| crystal | space group | theory | remark | result |
|---|---|---|---|---|
| amorphous Zr76Zn24 oxynitride with 46% N | - | ML-r2SCAN+rVV10 | a learned potential made the glass | density 5.59 g/cm³ |
| Er5GaS4 | I4/m | ML-r2SCAN+rVV10 | - | bulk modulus 96 GPa |